{"formula": "MnK3LiTeO6", "sg": "P-1", "xc": "ML-r²SCAN+U", "shear modulus [GPa]": 34.1}
{"formula": "Al6Fe5", "sg": "Immm", "xc": "ML-r²SCAN", "shear modulus [GPa]": 78}
{"formula": "CuCaFrSeS", "sg": "P-1", "xc": "ML-r²SCAN", "shear modulus [GPa]": 16.2}
{"formula": "W8Mo9Cr6V12Al3", "sg": "Amm2", "xc": "ML-r²SCAN", "shear modulus [GPa]": 101}
{"formula": "NiCo3O8", "sg": "R-3m", "xc": "ML-r²SCAN+U", "shear modulus [GPa]": 50}
{"formula": "Rh5Pt2MoTi3Zr", "sg": "P4/nmm", "xc": "ML-r²SCAN", "shear modulus [GPa]": 98}
{"formula": "CrW2N", "sg": "P-6m2", "xc": "ML-r²SCAN", "shear modulus [GPa]": 169}
{"formula": "SbPd19", "sg": "P4/mmm", "xc": "ML-r²SCAN", "shear modulus [GPa]": 43.8}